Surrogate-model predictions for materials that may not exist.

At the ML-DFT-r2SCAN level, ZnZr6O (P-1, triclinic) shows a plasma frequency of 2.40 eV.

According to ML-r²SCAN+rVV10 with HSE06 band edges, a TiAl (101) coating on fluorite-structured PbF2 (110) has an electron barrier of 2.00 eV.

At the ML-DFT-r2SCAN level, BaP (P-62m, hexagonal) shows a bulk modulus of 38.5 GPa.

At the ML-DD-RSH-CAM level, the point defect As_{Ge} in magnesium germanide (Fm-3m, cubic) (remark: further charges may be stable) shows a transition level above valence band (+1/0) of 0.52 eV.

At the ML-DFT-r2SCAN level, the Mg3Pt/Al2O3 interface, with 2 O/nm² at the interface (remark: a learned potential made the glass; this method failed a lab check) shows an effective work function of 3.51 eV.

According to ML-r²SCAN+rVV10, the GaAs (111)B [F-43m]/Ge2As2Te5 (0001) [P-3m1] interface (remark: this method failed a lab check) has a work of separation of 0.46 J/m².

According to ML-DFT-r2SCAN, a (1 1 0)-oriented surface of magnesium silicon nitride (Pna2_1, orthorhombic) has an ionization energy of 4.53 eV.

According to ML-DFT-r2SCAN, a dilute Nb dopant in fcc gold has a heat of solution from its element of 0.14 eV.

According to ML-DFT-r2SCAN, TiGa5Y17EuO36 (Cm, monoclinic) has a bulk modulus of 150 GPa.

According to ML-r²SCAN+rVV10, amorphous Ge38C21As8S33 (remark: a learned potential made the glass) has a formation energy of -0.07 eV/atom.

At the ML model of a learned potential level, SiMgON glass (27.3 at.% Si, 12.3 at.% Mg, 47.8 at.% O and 12.7 at.% N) shows a density of 2.61 g/cm³.

According to ML-DFT-r2SCAN, Ag3Cu4Zn5MgCa2 (P-6m2, hexagonal) has a plasma frequency of 6.19 eV.

At the ML-DFT-r2SCAN level, the largely disordered Mg/Al2O3 interface (remark: a learned potential made the glass; this method failed a lab check) shows an effective work function of 3.30 eV.

According to ML-r²SCAN with HSE06's shift, SiBON glass (30.3 at.% Si, 4.5 at.% B, 60.6 at.% O and 4.6 at.% N) (remark: a learned potential made the glass; this method failed a lab check) has a predicted Tauc gap of 6.93 eV.

At the ML-DFT-r2SCAN level, aluminum magnesium gallium oxide glass (Mg/(Al+Mg+Ga) = 0.27, Ga/(Al+Mg+Ga) = 0.17) (remark: a learned potential made the glass) shows a formation energy of -2.89 eV/atom.

At the ML-DFT-r2SCAN level, GaRu4Hf3 (R-3m, rhombohedral) shows a plasma frequency of 3.85 eV.

At the ML-DFT-HSE06 level, the point defect Lu_{Hf} in hafnium(IV) nitride (I-43d, cubic) (remark: further charges may be stable) shows a transition level above valence band (0/-1) of 0.00 eV.

At the ML-DFT-r2SCAN level, a dilute Mo dopant in scandium (Fm-3m, cubic) shows a heat of solution from its element of 0.86 eV.

At the ML-r²SCAN+rVV10 level, a Ga (010) coating on wolframite-structured InTaO4 (010) (remark: this method failed a lab check) shows a work of separation of 1.21 J/m².

At the ML-DFT-r2SCAN level, the TiB2/GaAs (100) metal-semiconductor junction shows an interface energy of 2.24 J/m².

At the ML-r²SCAN on a learned potential's paths level, C vacancy (V_{C}) diffusion in Ru3Tc2C (P-6m2, hexagonal) (path: the easiest) shows a migration barrier of 2.90 eV.

According to ML-DFT-r2SCAN, W3Ga on amorphous HfO2 (remark: a learned potential made the glass; this method failed a lab check) has an effective work function of 3.96 eV.

At the ML-r²SCAN+rVV10 with HSE06 band edges level, the TlBr (110) [Pm-3m]/CuAlS2 (101) [I-42d] heterointerface shows a valence offset (film less substrate) of -0.91 eV.

According to ML-DFT-r2SCAN, a dilute Pd solute in Co (P63/mmc) has a heat of solution from its element of 0.40 eV.

According to ML-r²SCAN and r²SCAN+rVV10, Mg12Sb4Se15O3 (Cmce, orthorhombic) has a static dielectric constant of 22.6.

According to ML-r²SCAN+rVV10, SiWON glass (32.6 at.% Si, 4.5 at.% W, 31.5 at.% O and 31.5 at.% N) (remark: a learned potential made the glass) has a formation energy of -1.83 eV/atom.

According to ML-DFT-r2SCAN, V2H on InGaAs2(001) has an interface energy of 0.69 J/m².

At the ML-HSE06 + spin-orbit coupling level, the Al0.25In0.75N/Al0.4375Ga0.5625N heterojunction, coherently strained to (0001)-oriented AlN (remark: this method failed a lab check) shows a hole barrier from the first layer into the second of 0.93 eV.

At the ML-RPBE level, the (110) surface of MgPt2Al (P4/mmm) shows an adsorption energy of H by RPBE of -0.31 eV.

At the ML model of a dielectric-dependent hybrid + spin-orbit coupling level, β-Al0.5In0.25Ga1.25O3/β-Al1.25In0.25Ga0.5O3 on β-Al0.25Ga1.75O3(010) (remark: this method failed a lab check) shows a hole barrier from the first layer into the second of 0.25 eV.

At the ML-DFT-r2SCAN level, a dilute Al solute in Ag (P63/mmc) shows a heat of solution from its element of -0.16 eV.

According to ML-DFT-r2SCAN, K2CdZrSe3S (R32) has a shear modulus of 16.7 GPa.